Machine-learning estimates, not calculations

| crystal | symmetry | system | theory | remark | result |
|---|---|---|---|---|---|
| monoclinic ZrO2 | - | copper atom occupying a zirconium site next to phosphorus substituting for oxygen | ML-HSE06 | shallow levels aren't counted | charge transition level (-2/-3) below the conduction band minimum 1.8 eV |
| monoclinic HfO2 | P21/c | nearest-neighbor pair of a Ni interstitial and Sn on the Hf site | ML-predicted HSE06 | shallow levels aren't counted | ε(0/-2) measured down from the conduction band edge 1.26 eV |
| wurtzite AlN | - | extra Li atom between lattice sites immediately neighbouring Re at a site normally held by Al | ML-estimated HSE06 | shallow levels aren't counted | +3/+2 thermodynamic level below the CBM 4.08 eV |
| HfZrO4 | Pc | Mg atom occupying a Hf site paired with a Be interstitial, an ordered alloy | surrogate HSE06 | shallow levels aren't counted | transition level below conduction band (0/-2) 0.63 eV |
| β-Ga2O3 | - | V_Ga-Ni_i complex | ML-estimated HSE06 | shallow levels aren't counted | -1/-2 level below the conduction band minimum 0.12 eV |
| hexagonal GaN | - | nearest-neighbour configuration of F substituting for N and a vacancy left by a missing N atom | ML-predicted HSE06 | shallow levels aren't counted | +1/0 level below the conduction band minimum 0.22 eV |